# Values estimated by a neural network for materials that may not exist

formula; space group; case; theory; remark; result
Ba4Sr2Ca5; Pbam; -; ML-r²SCAN; -; formation energy from the elements 0.0 eV per atom
stannite-type Cu2CdSnTe4; -; (105) facet; an ML model of the study of adsorption in HSE06 (starting from r²SCAN+rVV10's structures); -; HSE06 ΔE_ads(O) 1.8 eV
amorphous Si62Ba26La12 oxynitride with 14% N; -; -; ML-r²SCAN with HSE06's shift; "a learned potential made the glass; this method failed a lab check"; estimated optical band gap (Tauc) 5.3 eV
Mg3SO6; I222; -; ML-r²SCAN+rVV10; -; static relative permittivity 7
CdSnGe2Bi; Amm2; -; ML-r²SCAN+rVV10; -; formation energy from the elements 0.1 eV per atom
Li2Zn2Cr3O12; C2/c; -; ML-r²SCAN+U; -; estimated E_gap 2.4 eV
ScPdSb(110)/cubic SrZrO3(110) heterointerface; -; -; ML-r²SCAN+rVV10 with HSE06 band edges; -; Ev(ScPdSb) - Ev(SrZrO3) 4.1 eV
Cu2LuSiS4; I-42m; -; ML-r²SCAN; -; orientation-averaged linear expansion coefficient α(300 K) 11 10⁻⁶/K
Sc6Ge2SiS3; C2/m; -; ML-r²SCAN; -; bulk modulus K 86 GPa
Sc5TiGe2As3; Pmm2; -; ML-r²SCAN; -; estimated E_gap 0.0 eV
monolayer GaS/ZrSiTe; -; -; ML-r²SCAN+rVV10; -; Wad (unrelaxed) 0.2 J/m²
Li2CaO2; Immm; O vacancy; ML-DD-RSH-CAM; further charges may be stable; (0/1+) donor level above the valence band 5.1 eV
Ca2Ni2Ag; Immm; (150) facet; ML-r²SCAN; -; O adsorption energy (r2SCAN) -1.6 eV
Fm-3m TbAs(100) on Cm InGa3N4(010) [wurtzite (11-20)]; -; -; ML-r²SCAN+rVV10 with HSE06 band edges; "this method failed a lab check; 4f levels left out"; barrier height ΦBn 0.4 eV
amorphous Nd2Zn2O5 on 4H-SiC; -; -; ML-r²SCAN with hybrid band edges; "a learned potential made the glass; this method failed a lab check; 4f levels left out"; Ec(Nd2Zn2O5) - Ec(4H-SiC) -0.8 eV
AmCO; C2/m; O vacancy hopping, ion charge: -2, path: the easiest; ML-r²SCAN on a learned potential's paths; -; migration barrier 0.7 eV
amorphous Y67Si23Sc10 oxide; -; -; ML-r²SCAN; a learned potential made the glass; estimated band gap Eg including band-tail states 4.3 eV
MgCd3Si4Sb8; Cc; -; ML-HSEsol; -; static relative permittivity 14
β-Al0.5Ga1.5O3–β-Al1.25Ga0.75O3 heterointerface, (−201) orientation, at the in-plane lattice constant of β-Al0.5Ga1.5O3; -; -; an ML model of a dielectric-dependent hybrid + spin-orbit coupling; this method failed a lab check; Ev(β-Al0.5Ga1.5O3) - Ev(β-Al1.25Ga0.75O3) 0.3 eV
Ba3CuMoO6; C2/c; (010) facet, from the bulk band edges; ML-HSE06; -; IP 2.3 eV
Mo5Se4; I4/m; -; ML-r²SCAN+rVV10; -; bulk modulus K 114 GPa
ScCd5InTe4S4; I-4m2; Te on Cd's site; ML-HSE06; further charges may be stable; (0/1+) donor level above the valence band 0.5 eV
CeMg3ZnPN3; C2/c; -; ML-r²SCAN; -; electron effective mass 12 mₑ
CaSO4·2H2O gypsum; -; (010) facet; ML-r²SCAN+rVV10; -; IP 7.3 eV